Predictions of a model fitted to DFT for known or invented materials (not simulated directly).

Within ML-DFT-r2SCAN, CaMg4Ni2 (P-4) is found to have a plasma frequency of 3.85 eV.

Nickel at the aluminum position in Al$_2$GeSe (I-42d, tetragonal) was studied in ML-DFT-HSE06 (remark: further charges may be stable), where its (-/0) thermodynamic transition level above the valence band edge equals 0.76 eV.

CsCuO(110) (Cmcm) contacted by PtSe$_2$(0001) (P-3m1) was studied in ML-r2SCAN+rVV10 with HSE06 band edges (remark: this method failed a lab check), where its E$_c$ − E$_F$ at the interface equals 1.60 eV.

an OsO$_2$ contact to c-BN(001) was studied in ML-r2SCAN with HSE06 band edges (remark: this method failed a lab check), where its E$_c$ − E$_F$ at the interface equals 4.19 eV.

An isolated Co solute atom in zirconium (P6/mmm, hexagonal) was studied in ML-DFT-r2SCAN, where its solution energy E$_{sol}$ (elemental solute reference) equals 0.89 eV.

an AlGaN (Al fraction 0.8125)/InAlN (In fraction 0.25) heterostructure grown on Al$_{0.4375}$Ga$_{0.5625}$N(0001) was studied in ML-HSE06 + SOC (remark: this method failed a lab check), where its valence-band edge of Al$_{0.8125}$Ga$_{0.1875}$N above that of In$_{0.25}$Al$_{0.75}$N equals -0.41 eV.

Sb solute in Ru at 750 K was studied in ML-DFT-r2SCAN, where its Gibbs energy of GB segregation equals -0.76 eV.

Within ML-r2SCAN+rVV10 with HSE06 band edges, ML SnS/Ni(110) (remark: this method failed a lab check) is found to have an E$_c$ − E$_F$ at the interface of 0.73 eV.